formula & space group & case & functional & remark & result \\
\hline
amorphous Y35Hf27Al26Si12 oxide & - & - & ML-r2SCAN+rVV10 & a learned potential made the glass & Young's modulus 123 GPa \\
RhPdAgSn & F-43m & (110) surface & ML-r2SCAN meta-GGA & - & adsorption energy of O by r2SCAN 1.1 eV \\
tetragonal TaPd6Al & P-4m2 & - & ML-r2SCAN meta-GGA & - & energy of formation -0.6 eV per atom \\
1L-PtS2 contacted by Mo(111) & - & - & ML-r2SCAN+rVV10 with HSE06 band edges & this method failed a lab check & electron barrier 1.7 eV \\
1L-BiOCl contacted by Cd(10-10) & - & - & ML-r2SCAN+rVV10 & - & unrelaxed work of separation 0.3 J/m² \\
amorphous Zr44Hf38Sr18 oxide & - & - & ML-r2SCAN+rVV10 & a learned potential made the glass & formation energy -3.7 eV/atom \\
P & R-3 & As on P's site, in the growth that favours it most & ML-r2SCAN+rVV10 with HSE06 band edges & further charges may be stable & formation energy with Fermi level in mid gap 0.0 eV \\
cubic Nd3MnV4Sb4O24 & Pm-3m & - & ML-r2SCAN+U & without LO-TO splitting & top optical phonon 841 cm⁻¹ \\
Ti2Ni4P3 & P-62m & (10-11) surface & ML-r2SCAN+rVV10 & - & surface energy 2.1 J/m² \\
Y3Zr on amorphous ZrO2 with 4.5 O/nm² between them & - & - & ML-r2SCAN meta-GGA & a learned potential made the glass; this method failed a lab check & effective work function 3.5 eV \\
As42Si13Se45 glass & - & - & ML-HSE06 hybrid DFT & a learned potential made the glass & estimated gap without tail states 2.3 eV \\
NbVS3 & P-6m2 & - & ML-HSE06 hybrid DFT & - & estimated band gap 0.1 eV \\